ML-HSE06 hybrid DFT predicts that Si on N's site in C28H16Cu2FeN12 in P-1 (remark: further charges may be stable) has a (+/0) level relative to the valence band maximum of 0.36 eV.

ML-r2SCAN on a learned potential's paths gives Si vacancy hopping in silicon in P6_3/mmc (path: the easiest) a migration energy of 0.39 eV.